Formula & Functional & Estimated Eg(second layer) [eV] \\
\hline
Al₀.₉₃₇₅Ga₀.₀₆₂₅As₀.₁₈₇₅Sb₀.₈₁₂₅/InₓGa₁₋ₓSb (x = 0.25) interface grown on GaSb(110) & ML-HSE06 + spin-orbit coupling & 0.417 \\